A fitted model's guesses (not first-principles results):

Calculations on the (110) surface of KBO(SO4) (I-4) with ML-r²SCAN yield a surface energy σ of 0.26 J/m². Calculations on Dy2CF2 (No. 164) with ML-r2SCAN+rVV10 yield a bulk modulus of 136 GPa. With ML-r2SCAN with HSE06's shift, we obtain for amorphous In8Ge57Te35 (remark: a learned potential made the glass; this method failed a lab check) a predicted Tauc gap of 0.31 eV. Calculations on non-crystalline La0.46B0.31Ba0.23O1.385 with ML-r2SCAN+rVV10 (remark: a learned potential made the glass) yield an elastic modulus of 58 GPa. Calculations on Ca3Ni4Mn(SO4)8 (No. 12) with ML-r2SCAN+U yield a predicted band gap E_g of 3.65 eV. Calculations on a dilute Ga solute in Ru (Im-3m) with ML-r²SCAN yield a heat of solution ΔH_sol from the pure element of -0.50 eV. Calculations on amorphous Ge23Sb16As4Se57 with ML-r2SCAN+rVV10 (remark: a learned potential made the glass) yield a formation energy E_f of -0.16 eV per atom. Calculations on Ca2Sn(CN2)N2 (No. 164) with ML-DD-r2SCANH with spin-orbit coupling yield a predicted band gap E_g of 3.36 eV. Calculations on Ba5SrIn6 (No. 71) with ML-r²SCAN yield a bulk modulus of 25.1 GPa. Calculations on amorphous Hf88Ba12 oxynitride with 61% N with ML-r2SCAN+rVV10 (remark: a learned potential made the glass) yield a formation energy E_f of -2.45 eV per atom. Calculations on Nb4C3N (No. 194) with ML-r²SCAN yield a modulus of elasticity in shear of 196 GPa. With ML-r²SCAN, we obtain for ordered NaSr0.5Ca0.5P3O9 (No. 2) (remark: without LO-TO splitting) a maximum zone-center phonon frequency (no LO-TO splitting) of 1320 1/cm. Calculations on Hf4BN3 (No. 229) with ML-r²SCAN yield a predicted band gap E_g of 0.00 eV. Calculations on KNbO3/SrZr0.25Sn0.75O3 on SrTiO3(001) with an ML model of a dielectric-dependent hybrid with spin–orbit coupling (remark: this method failed a lab check) yield a valence-band edge of KNbO3 above that of SrZr0.25Sn0.75O3 of 0.59 eV. Calculations on PdCu in contact with CdTe(110) with ML-r²SCAN yield an interfacial energy per unit area (γ_int) of 0.47 J/m². Calculations on orthorhombic perovskite sodium trifluoromanganate with ML-HSE06 yield a high-frequency dielectric constant of 2.11.